These notes report only estimates from a machine-learned model of what the named methods would give, not calculations or measurements. Some random noise has been added.

The value we adopt for the ML-estimated hybrid DFT (HSE06) complex binding energy (positive means attraction) for neutral defects of interstitial Ti next to Na incorporated on the Zn sublattice in zinc-blende ZnS (F-43m) is 3.8 eV.
The ML-estimated hybrid DFT (HSE06) binding energy of the complex (neutral defects, positive if bound) for the F–Pd complex (F_Ge–Pd_Si) in zinc-blende SiGe (alloy with ordered site occupancy) is 2.75 eV.
With exchange and correlation described by ML-estimated DFT (r2SCAN), the segregation energy per atom (most stable interface position minus a position inside the semiconductor) for the Ag (fcc)/Ge(001) interface with beryllium at a site normally held by Ge (remark: an idealized interface) is -0.4 eV.
With ML-estimated DFT (r2SCAN), the interface segregation energy (lowest-energy interface site minus semiconductor bulk site) for an interstitial molybdenum atom at the interface that Si(001) forms with amorphous Ta0.7La0.3O2.2 (remark: an idealized interface; a learned potential made the glass) is 0.5 eV.
For the chlorine interstitial at the buried interface of Mo-covered Si(001) (remark: an idealized interface), ML-estimated DFT (r2SCAN) gives the segregation energy (final minus initial energy as the dopant leaves the semiconductor interior for the best interface site) as -3.11 eV.
At the ML-estimated DFT (r2SCAN) level, the energy of segregation (dopant at the optimal interface site minus dopant in the semiconductor) for the Sb_Si substitutional defect at the plane of contact between IrSi and Si(110) (remark: an idealized interface) is -1.1 eV.
The ML-estimated r2SCAN+rVV10 functional places the film-substrate work of separation (including relaxation, with the impurity remaining on the surface where it is more stable) for the Sb(0001)/B-terminated ScB2(11-21) (aluminium diboride structure) interface after the addition of hydrogen at 0.83 monolayer coverage (remark: this method has passed no lab check, and failed one on pairs that react) at 0.7 J/m^2.
When a layer of La(001) on a substrate of Hf-terminated SrHfO3(101) (orthorhombic perovskite structure) with 2.3 atoms/nm² of chlorine sandwiched between them (remark: not checked against measurements) is treated with ML-estimated DFT (r2SCAN), the work of separation (relaxed, with the impurity staying on whichever surface gives the lower energy) is about 1.20 J/m^2.
ML-estimated DFT (r2SCAN) | an interface holding zirconium at an areal density of 8.3 nm^-2 between Bi(0001) and In2O3(110) (bixbyite structure) (remark: not checked against measurements) | work of separation (relaxed, with the impurity staying on whichever surface gives the lower energy) | 1.27 J/m^2
The ML-estimated hybrid DFT (HSE06) number for the complex binding energy (> 0 is attractive) for neutral defects of interstitial Ag next to interstitial Ni in rutile GeO2 (P42/mnm) is about 1.0 eV.
What does ML-estimated hybrid DFT (HSE06) give for the defect-defect binding energy of fluorine at a site normally held by S adjacent to a single fluorine atom replacing S in monolayer WS2 (remark: all defects neutral)? 0.9 eV.
If you need the binding energy (neutral defects, energy released on pairing) for Fe at a substitutional site next to Mg at a substitutional site in silicon-I, ML-estimated hybrid DFT (HSE06) gives 1.39 eV.
Modelling the dopant-decorated vacancy MgSb2V in α-Ge with ML-estimated hybrid DFT (HSE06), one finds that the total association energy (energy released when the vacancy and all dopants come together, all species neutral) is 4.8 eV.
Result for a nearest-neighbor La_Hf–Se_O pair in o-HfO2 (Pca21), ML-estimated hybrid DFT (HSE06) level, binding energy of the complex for neutral defects (> 0 is attractive): about 0.58 eV.
